Estimated by a model fitted to DFT

monoclinic hafnium dioxide, Re on the Hf site complexed with S on the O site by ML-estimated HSE06 hybrid DFT (remark: shallow levels aren't counted) → transition level above valence band (+8/+7) 0.01 eV
bromellite (beryllia), Hf on the Be site complexed with Li on the Be site by ML-HSE06 hybrid DFT (remark: shallow levels aren't counted) → transition level above valence band (-1/-3) 9.27 eV
gallium(III) nitride, C on the N site complexed with interstitial Fe by estimated HSE06 hybrid DFT (remark: shallow levels aren't counted) → transition level above valence band (+1/0) 1.86 eV
zinc-blende ZnS, Ca on the Zn site complexed with a missing S atom by ML-HSE06 hybrid DFT (remark: shallow levels aren't counted) → transition level above valence band (+2/0) 1.52 eV
rhombohedral perovskite lanthanum aluminum oxide, Zn on the Al site complexed with a missing O atom by estimated HSE06 hybrid DFT (remark: shallow levels aren't counted) → transition level above valence band (+2/+1) 0.4 eV
HZO (Pc, no. 7), Cd on the Zr site complexed with interstitial Cu, an ordered alloy by estimated HSE06 hybrid DFT (remark: shallow levels aren't counted) → transition level above valence band (-1/-3) 5.06 eV
α-quartz silicon dioxide, Ca on the Si site complexed with interstitial Cu by ML-HSE06 hybrid DFT (remark: shallow levels aren't counted) → transition level above valence band (-1/-3) 7.44 eV
corundum (aluminium oxide), As on the Al site complexed with C on the Al site by ML-HSE06 hybrid DFT (remark: shallow levels aren't counted) → transition level above valence band (+1/0) 4.56 eV